1. Ca1 Mn1 Pt6 (space group P4/mmm): ML-DFT (r2SCAN) smallest intraband plasma frequency 4.4 eV
2. Bi1 Mn2 O6 Sr1 (space group Cm): ML-r²SCAN+U K/μ 1.9
3. Li6 Na1 O6 Ta1 (space group R3̄m): ML-r²SCAN shifted to the HSE06 gap index of refraction for c-polarized light (589 nm) 1.8
4. B3 Pb1 Ta1 Y1 (space group P4mm): ML-DFT (r2SCAN) σ_abs/V for a small spherical nanoparticle in water at λ = 400–700 nm 14 μm²/μm³
5. Ba2 Cs1 Cu3 O6 (space group Cmme): ML-DFT (r2SCAN) volume 17 Å^3/atom
6. Be1 Hg4 S5 (space group I4̄), at 300 K: ML-r²SCAN+rVV10 heat-capacity-weighted anharmonic linewidth-to-frequency ratio in percent 6.9
7. Ag3 As3 Na3 Si1 (space group Pbca), at 300 K: ML-DFT (r2SCAN) heat-capacity-weighted anharmonic linewidth-to-frequency ratio in percent 5.7
8. Al1 Bi2 Sb2 Zn3 (space group Pmmm): ML-DFT (r2SCAN) stiffness coefficient c13 36 GPa
9. HfTa3Y2 (space group Fmm2): ML-DFT (r2SCAN) universal anisotropy index A^U 0.4
10. ordered FeIn₀.₅Ga₀.₅ (space group P4/mmm): ML-DFT (r2SCAN) reflectivity (650 nm) 53 %
11. N1 Pt1 Sc2 Ti1 (space group P4/mmm): ML-DFT (r2SCAN) mean sound velocity vm 3.8 km/s
12. Bi3InS6 (space group Cmc21): ML-DFT (r2SCAN) bandgap (r2SCAN, SOC not included) 1.7 eV
13. Cr1 Cs2 K1 O4 (space group Cc): ML-r²SCAN+U energy separation to the next valence band of the same spin 1.46 eV
14. digallium pentatelluride (121) [I4/m] covered by PrSF(001) [P4/nmm], lattice match 3: ML-r²SCAN+rVV10 interface dipole potential step ΔV -0.2 eV
15. Ag1 F1 I22 Y2 Zr4 (space group P1̄): ML-DFT (r2SCAN) band-gap shift per unit pressure -91 meV/GPa
16. Ge1 O10 V4 Zr1 (space group I4̄3m): ML-r²SCAN+U vibrational Helmholtz free energy at 298 K 51 meV per atom
17. Cr1 N1 O5 Sc1 (space group Cm): ML-r²SCAN+SOC spin-splitting coefficient αVB 0.057 eV Å
18. Au1 Cl1 F3 P1 (space group Pnma): ML-r²SCAN+rVV10 shifted to the HSE06 gap energy at which direct absorption first reaches 10 per micrometre 4.9 eV
19. lithium iodide (110) [Fm3̄m]/titanium dioxide (100) [P4₂/mnm] heterointerface: ML-r²SCAN+rVV10 with HSE06 band edges conduction-band offset (film minus the substrate) 3.6 eV
20. C2 Hf10 N10 Rb1 (space group Fdd2): ML-DFT (r2SCAN) vibrational Helmholtz free energy at 298 K 33 meV per atom
21. ordered Ga₀.₈₇₅Al₀.₁₂₅Sb (space group F4̄3m): ML-r²SCAN+rVV10 and r²SCAN hydrostatic charge coefficient dh (absolute value) 0.0 pC/N
22. ordered Ca₂Ga₀.₅Al₀.₅ (space group F4̄3m): ML-DFT (r2SCAN) σ_abs/V for a small spherical nanoparticle in water at λ = 400–700 nm 34 μm²/μm³
23. Mg1 Sc1 Sm1 (space group P6̄2m): ML-DFT (r2SCAN) stiffness coefficient c12 30 GPa
24. Y3Sn5SbTeAu (space group P-62m): ML-DFT (r2SCAN) K/μ 2.9
25. ScCu/Ga₂AsP(001): ML-r²SCAN with HSE06 band edges (remark: this method failed a lab check) ΦBp 1.1 eV
26. Co1 Mn7 Sr6 Zn8 (space group Immm): ML-DFT (r2SCAN) stiffness coefficient c44 27 GPa
27. R-3m MgAl2Se4(0001) on P-3m1 Pd3P2S8(0001): ML-r²SCAN+rVV10 interface dipole potential step ΔV 0.0 eV
28. ordered Ba₀.₅Sr₇.₅PbS₉ (space group C2/m): ML-r²SCAN shifted to the HSE06 gap+SOC η_max of an ideal 0.5 μm thick solar cell (direct transitions only) 3 %
29. La1 Ni4 Pt7 V4 (space group R3̄m): ML-DFT (r2SCAN) Curie–Weiss temperature 67 K
30. Sc6SbAs5 (space group C2/m): ML-DFT (r2SCAN) K/μ 1.5
31. Ag4PdRuF12 (space group P2): ML-r²SCAN+SOC conduction band spin splitting parameter αc 0.091 eV Å
32. Cu1 Rb3 Te2 (space group R3̄c): ML-r²SCAN+SOC spin-splitting energy ΔE (CB) 0 meV